Estimated by a model fitted to DFT

- Fm-3m CeO2(110) with a Pbcn Rh2O3(100) overlayer: ML-estimated r2SCAN+rVV10 work of separation 1.8 J/m²
- Cmcm DyCl3(010) with a Fm-3m HgF2(110) overlayer: ML-estimated r2SCAN+rVV10 work of separation 0.29 J/m²
- Cmce Ga(001) with an I41/amd YSi2(101) overlayer: ML-estimated r2SCAN+rVV10 work of separation 1.59 J/m²
- P213 RuSi(110) with a Fm-3m NdSb(100) overlayer: ML-estimated r2SCAN+rVV10 (remark: this method failed a lab check: work of separation) work of separation 2 J/m²
- Cmc21 Si2N2O(110) with a Pm-3n W(100) overlayer: ML-estimated r2SCAN+rVV10 (remark: this method failed a lab check: work of separation) work of separation 3.2 J/m²
- Pnma BaCu2Se2(101) with a Pm-3m NiAl(110) overlayer: ML-estimated r2SCAN+rVV10 (remark: this method failed a lab check: work of separation) work of separation 1.53 J/m²
- Pm-3m ScPt(110) with a P6222 NbGe2(10-10) overlayer: ML-estimated r2SCAN+rVV10 work of separation 2.52 J/m²
- P63/mmc ZrNi3(0001) with a Pm-3m MgAu(110) overlayer: ML-estimated r2SCAN+rVV10 work of separation 2.9 J/m²